These calculated values have been blurred a little, so none is exact

At the approximate DFT-HSE06 level, Al on Si's site next to interstitial O in diamond cubic Si (space group Fd-3m) shows a pairing energy (E<sub>F</sub> at the VBM, positive means attraction) of 0.81 eV.
According to approximate DFT-HSE06, the B<sub>Si</sub>–Mg<sub>Si</sub> center in quartz (silicon dioxide) (space group P3<sub>2</sub>21) (remark: the host may rearrange around Mg_Si(0)) has a pairing energy ((B<sub>Si</sub>-Mg<sub>Si</sub>)[1-] formed from B<sub>Si</sub>[1-] + Mg<sub>Si</sub>[0], positive means attraction) of 1.87 eV.
According to approximate DFT-HSE06, a vacancy of O next to a vacancy of O in α-quartz GeO2 (space group P3121) (remark: v_O–v_O(+2) may not be converged) has a pairing energy ((V<sub>O</sub>-V<sub>O</sub>)[2+] formed from V<sub>O</sub>[0] + V<sub>O</sub>[2+], positive means attraction) of 0.46 eV.
At the approximate DFT-HSE06 level, Cl on C's site next to interstitial N in 4H-SiC (space group P63mc) (remark: N_i can rearrange into a lower defect) shows a pairing energy ((Cl<sub>C</sub>-N<sub>i</sub>)[1-] formed from Cl<sub>C</sub>[0] + N<sub>i</sub>[1-], positive means attraction) of 2.06 eV.
According to approximate DFT-HSE06, the Li<sub>Ga</sub>–Li<sub>i</sub> center in β-gallium(III) oxide has a pairing energy ((Li<sub>Ga</sub>-Li<sub>i</sub>)[1-] formed from Li<sub>Ga</sub>[2-] + Li<sub>i</sub>[1+], positive means attraction) of 1.75 eV.
At the approximate DFT-HSE06 level, the Al<sub>Hf</sub>–Si<sub>Hf</sub> center in monoclinic hafnia (space group P2<sub>1</sub>/c) (remark: the host may rearrange around Al_Hf–Si_Hf(+1); the host may rearrange around Al_Hf–Si_Hf(+2)) shows a charge-state transition level (1+/2+) under the CBM of 5.53 eV.
According to approximate DFT-HSE06, the In<sub>Ga</sub>–Mg<sub>Ga</sub> center in gallium(III) nitride (remark: a level of In_Ga–Mg_Ga(0) may be missing) has a pairing energy ((In<sub>Ga</sub>-Mg<sub>Ga</sub>)[0] formed from In<sub>Ga</sub>[0] + Mg<sub>Ga</sub>[0], positive means attraction) of 0.17 eV.
At the approximate DFT-r2SCAN level, interstitial Fe (Fe<sub>i</sub>) diffusion in aluminum oxide (space group C2/m) (θ-phase, q = +3, unpaired electrons: 5) shows a migration barrier height along [0 1 0] of 0.45 eV.
At the approximate DFT-HSE06 level, the N<sub>B</sub>–V<sub>B</sub> center in h-boron nitride shows a charge-state transition level (2-/1-) referenced to the VBM of 4.32 eV.
According to approximate DFT-HSE06, the V<sub>O</sub>–H<sub>i</sub> center in HZO (space group Pc) (modeled as an ordered alloy) has a pairing energy ((V<sub>O</sub>-H<sub>i</sub>)[3-] formed from V<sub>O</sub>[2-] + H<sub>i</sub>[1-], positive means attraction) of 0.87 eV.